Properties predicted by machine learning for real and hypothetical materials (not calculations)

ML-r²SCAN shifted to the HSE06 gap run on Li2ZnH4 (lithium zinc hydride) (Pbam, No. 55) finished: direct absorption onset at α = 10 μm⁻¹ = 5.57 eV
ML-r²SCAN+U shifted to the HSE06 gap run on CuMo2PdF12 (I4/mmm) finished: direct absorption onset at α = 10 μm⁻¹ = 2.81 eV
ML-r²SCAN+rVV10 shifted to the HSE06 gap run on N8H10O8P2U (Imm2, No. 44) finished: direct absorption onset at α = 10 μm⁻¹ = 4.82 eV
ML-r²SCAN shifted to the HSE06 gap with spin–orbit coupling run on Rb4PoSe (P4/mmm, No. 123) finished: direct absorption onset at α = 10 μm⁻¹ = 3.02 eV
ML-r²SCAN+rVV10 shifted to the HSE06 gap run on Zr2O2SeS (P4mm, No. 99) finished: direct absorption onset at α = 10 μm⁻¹ = 3.08 eV
ML-r²SCAN shifted to the HSE06 gap run on MgBe2V2O8 (P-3) finished: direct absorption onset at α = 10 μm⁻¹ = 5.07 eV
ML-r²SCAN+rVV10 shifted to the HSE06 gap run on C17H12MnNO4 (P-1, No. 2) finished: direct absorption onset at α = 10 μm⁻¹ = 3.98 eV
ML-r²SCAN shifted to the HSE06 gap run on RbMgF3 (rubidium magnesium fluoride) (Pm-3m, No. 221) finished: direct absorption onset at α = 10 μm⁻¹ = 10.08 eV
ML-r²SCAN+rVV10 shifted to the HSE06 gap run on C16H15BrN4O2 (P-1) finished: direct absorption onset at α = 10 μm⁻¹ = 3.50 eV
ML-r²SCAN shifted to the HSE06 gap run on Tl2SrTe4 (thallium strontium telluride) (Pnma, No. 62) finished: direct absorption onset at α = 10 μm⁻¹ = 1.40 eV
ML-r²SCAN+U+rVV10 shifted to the HSE06 gap run on NaLiFe2Br8 (sodium lithium iron bromide) (C2/m, No. 12) finished: direct absorption onset at α = 10 μm⁻¹ = 3.09 eV
ML-r²SCAN shifted to the HSE06 gap with spin–orbit coupling run on K2TlScF6 (potassium thallium scandium fluoride) (Fm-3m, No. 225) finished: direct absorption onset at α = 10 μm⁻¹ = 6.02 eV
ML-r²SCAN shifted to the HSE06 gap run on Ba2CuO2F (R-3m, No. 166) finished: direct absorption onset at α = 10 μm⁻¹ = 4.20 eV
ML-r²SCAN+rVV10 shifted to the HSE06 gap run on P4H9NO3 (P212121, No. 19) finished: direct absorption onset at α = 10 μm⁻¹ = 7.02 eV
ML-r²SCAN shifted to the HSE06 gap with spin–orbit coupling run on Rb4LiSc2CuP4 (P-1, No. 2) finished: direct absorption onset at α = 10 μm⁻¹ = 2.42 eV
ML-r²SCAN shifted to the HSE06 gap with spin–orbit coupling run on KTl2Br3 (potassium thallium bromide) (Immm, No. 71) finished: direct absorption onset at α = 10 μm⁻¹ = 3.66 eV
ML-r²SCAN+rVV10 shifted to the HSE06 gap run on C15H8N2OCr (P21) finished: direct absorption onset at α = 10 μm⁻¹ = 2.88 eV
ML-r²SCAN shifted to the HSE06 gap run on Li6HfZr3Ag2Se12 (P-1, No. 2) finished: direct absorption onset at α = 10 μm⁻¹ = 2.23 eV
ML-r²SCAN shifted to the HSE06 gap run on K2PdP2O7 (Imma, No. 74) finished: direct absorption onset at α = 10 μm⁻¹ = 5.36 eV
ML-r²SCAN+U shifted to the HSE06 gap run on K2InCrBr6 (P21/c) finished: direct absorption onset at α = 10 μm⁻¹ = 1.86 eV
ML-r²SCAN+U+rVV10 shifted to the HSE06 gap run on K3AgGe2Cl8 (P-3m1, No. 164) finished: direct absorption onset at α = 10 μm⁻¹ = 4.40 eV
ML-r²SCAN shifted to the HSE06 gap run on Sr3GaN3 (R3m) finished: direct absorption onset at α = 10 μm⁻¹ = 2.75 eV
ML-r²SCAN+rVV10 shifted to the HSE06 gap run on KNaAgBr3 (potassium sodium silver bromide) (P21/m, No. 11) finished: direct absorption onset at α = 10 μm⁻¹ = 4.86 eV
ML-r²SCAN+rVV10 shifted to the HSE06 gap run on Hg3Sb2I3Br6Cl (P-4, No. 81) finished: direct absorption onset at α = 10 μm⁻¹ = 3.05 eV